The numbers that follow are not calculations or measurements: all are machine-learned estimates of what the specified method would give. Some random noise has been added.

Our ML-r2SCAN estimate of the work of separation for a film of Ta(110) on rhombohedral trifluoride-type AlF3(10-10) with 5.0 atoms/nm² of Ti at the interface (remark: not checked against measurements) is about 1.2 J/m2.
System: the Ba(110)/TaN-ended Ta2N(10-11) (ε-Fe2N structure) boundary decorated with 7.1e14 atoms/cm² of H (remark: not checked against measurements); functional: ML-r2SCAN; relaxed film-substrate work of separation: about 1.44 J/m².
Result for Sb(0001) on tugarinovite-type MoO2(010) with Si at 11.2 atoms per nm² trapped beneath the film (remark: not checked against measurements), ML-r2SCAN level, relaxed adhesion energy (work per area to split the interface, minimized over which surface keeps the impurity): 0.4 J/m².
With the ML-r2SCAN+rVV10 functional, the relaxed separation energy per unit area for the interface between Ni(111) and SnO2(100) (rutile structure) containing B at a dose of 1.1e15 cm^-2 (remark: this method failed a lab check: a work of adhesion's change between two substrates) works out to 2.8 J/m².
We report the ML-r2SCAN work of separation (relaxed separated slabs minus the joined interface, per unit area, with the impurity on its preferred side) for Pb(001)/rock salt-type TaN(110) with 1.0e15 atoms/cm² of S between film and substrate (remark: not checked against measurements) as 0.3 J/m2.
For reference, the ML-r2SCAN film-substrate work of separation (including relaxation, with the impurity remaining on the surface where it is more stable) for the Pd(001)/Sr-ended SrSnO3(010) (orthorhombic perovskite structure) boundary decorated with F impurities at 4.6e14 cm⁻² (remark: not checked against measurements) is 1.1 J/m².
Entry for Nb2O5(111) (B-type pentoxide structure) covered first with C at 1 monolayer coverage and then with Ga(010) (remark: not checked against measurements): ML-r2SCAN relaxed work of adhesion = 0.55 J/m2.
We report the ML-r2SCAN relaxed separation work for Ag(111) bonded to B-type pentoxide-type Nb2O5(111) with C at an areal density of 10.9 nm^-2 in between (remark: not checked against measurements) as about 0.1 J/m².
For a system consisting of Cu(001) on rutile-type MgF2(110) with Cr at 1/2 monolayer coverage trapped beneath the film (remark: not checked against measurements), the ML-r2SCAN impurity-modified work of separation is 0.7 J/m².
Here the impurity-modified work of separation for FeB-type TiSi(210) coated with Bi(0001), with 8.9 atoms of S per square nanometre at the boundary (remark: this method has passed no lab check, and failed one on pairs that react) is given by ML-r2SCAN+rVV10 as 0.57 J/m2.
With ML-r2SCAN, the relaxed separation energy per unit area for Al(111) on AlN(10-10) (wurtzite structure) with B at a coverage of 0.78 ML where the two meet (remark: not checked against measurements) is 2.5 J/m2.
If you need the impurity-modified work of separation for the interface between Be(0001) and B-ended TaB2(0001) (aluminium diboride structure) containing an amount of S equivalent to 1/2 ML (remark: not checked against measurements), ML-r2SCAN gives 0.6 J/m².
